Compound	Space group	System	Method	CV [MJ/(m³ K)]
orthorhombic Ba₂InGaS₅	Cmc2₁	temperature: 300 K	ML-r2SCAN+rVV10	1.53
tetragonal Mg₆ZnMnO₈	P4/mmm	temperature: 300 K	ML-r2SCAN+U	3.31
NZP-type RbZr₂(PO₄)₃	-	temperature: 300 K	ML-r²SCAN	1.86
rhombohedral Sr₃ScRhO₆	R3̄c	temperature: 300 K	ML-r²SCAN	2.50